Surrogate-model predictions for materials that may not exist (not simulated directly).

ML-r2SCAN predicts that the AgLaSb₂(001) surface (No. 129) has a work function of 4.8 eV.